Calculated results with some random noise added

Interstitial In diffusion in boron nitride (F-43m) (zinc-blende, 3+ charge state) was studied in approximate r²SCAN (remark: In r2SCAN a form with the displaced host atom further from the guest, or the host further rearranged, lies up to 0.3 eV below the lowest compact form), where its barrier to long-range migration in three dimensions equals 4.71 eV. Within approximate r²SCAN, migration of the Zn_Be–V_Be pair in beryllium oxide (P63mc) (wurtzite, 2- charge state) is found to have a migration energy barrier Em parallel to the (0 0 1) plane of 1.34 eV. Within approximate r²SCAN, interstitial P diffusion in zinc oxide (3+ charge state) (remark: In r2SCAN a form with the displaced host atom further from the guest, or the host further rearranged, lies up to 0.3 eV below the lowest compact form; At the lowest form or the saddle a carrier is only weakly bound, and spreads over much of the supercell) is found to have a migration energy barrier Em parallel to the (0 0 1) plane of 1.62 eV. Within approximate HSE06, Y migration by the vacancy mechanism in HfO2 (Pca21) (polar orthorhombic, on Hf's site, paired with a vacancy of Hf, charge -5) (remark: The r2SCAN search in the smaller supercell gave a path whose top lies 0.7 eV above this path's highest saddle in that same cell; The guest and the vacancy have formal charges of one sign, so they may repel, and be kept together only by the definition) is found to have a migration energy barrier along the [0 0 1] direction of 2.45 eV.